ML-DFT (r2SCAN) predicts that NaGa(SeO₄)₂ (No. 12) has an electron Fröhlich parameter αe of 2.7.

ML-DFT (r2SCAN) predicts that Ca₂BO₂(OH) (No. 62) has an electron Fröhlich parameter αe of 3.7.